README: all listed values are machine-learned estimates of what the stated method would give and should not be cited as calculations or measurements. Some random noise has been added.

Result for substitutional Pd on the Ga site with an extra Hf atom between lattice sites as its nearest neighbour in zinc-blende GaAs (remark: all defects neutral), ML-estimated HSE06 level, binding energy: about 2.2 eV.
Within ML-estimated HSE06, the pair binding strength (energy by which the neutral pair lies below its separate neutral constituents) for the B_i defect as a nearest neighbour of a single Sc atom replacing N in orthorhombic Si2N2O comes to about 8.0 eV.
For C occupying one Ge site and Si on the O sublattice in adjacent positions in the GeO2 (P42/mnm) lattice, the ML-estimated HSE06 neutral-pair binding energy (positive when the pair is more stable than its separate neutral parts) is 3.0 eV.
Applied to Au on the Si sublattice adjacent to the P_C substitutional defect in SiC (F-43m), ML-estimated HSE06 gives the pair binding energy (energy of the isolated neutral defects minus that of the neutral pair) as 2.9 eV.
Method: ML-estimated HSE06; property: complex binding energy (sum of the two neutral formation energies minus that of the neutral pair); structure: a complex of the Hf_Ti substitutional defect and one Nb atom in an interstitial position at nearest-neighbour separation in TiO2 (P42/mnm); value: 0.58 eV.
Within ML-estimated HSE06, the pair binding strength (energy by which the neutral pair lies below its separate neutral constituents) for a defect pair in zinc-blende ZnS with Li at a site normally held by Zn next to a single Zn interstitial comes to 3.7 eV.
For Ru occupying one Ge site directly beside the Li-on-Ge substitution in rutile GeO2, the binding energy (cost of moving the two defects far apart, all species neutral) at the ML-estimated HSE06 level of theory is 2.1 eV.
Property: pair binding energy (energy of the isolated neutral defects minus that of the neutral pair); system: a vacancy left by a missing Sr atom in tetragonal SrTiO3 after capturing one Cr atom in an interstitial position; ML-estimated HSE06 value: about 5.6 eV.
As for one N atom in place of a host O atom in the first coordination shell of B occupying one Sc site in Sc2O3 (remark: all defects neutral), the defect-defect binding energy with ML-estimated HSE06 comes out at about 0.60 eV.
Density functional theory with ML-estimated HSE06 puts the defect binding energy (pair and separate parts all uncharged, positive means bound) for one Hf atom in an interstitial position adjacent to F occupying one O site in SnO2 (P42/mnm) at -0.92 eV.
The entry for vanadium substituting for Sn directly beside the B interstitial in SnO2 records the ML-estimated HSE06 neutral-pair binding energy as about 1.1 eV.
Checked the ML-estimated HSE06 neutral-pair binding energy for an extra C atom on the monolayer and an extra Na atom on the monolayer in adjacent positions in the monolayer WS2 lattice and got about 2.57 eV.
For the nearest-neighbour pair of the Cu-on-In substitution and Br on the O sublattice in In2O3, the pair dissociation energy (energy needed to split the neutral pair into isolated neutral defects) at the ML-estimated HSE06 level of theory is 2.9 eV.
In ML-estimated HSE06, the pair binding energy (energy of the isolated neutral defects minus that of the neutral pair) associated with Ga at a site normally held by Ge and Bi on the O sublattice on neighbouring sites in rutile GeO2 is about 2.9 eV.
